Learned estimates of DFT results for known or invented materials.

amorphous C59Hf17H17O7 at 2.606 g/cm³ / ML-r²SCAN+rVV10 (remark: a learned potential made the glass) / E-modulus 283 GPa
cubic MgAg(100) deposited on tetragonal CdZnTe₂(100) [zincblende (110)] / ML-r²SCAN+rVV10 with HSE06 band edges (remark: this method failed a lab check) / n-type Schottky barrier height 0.63 eV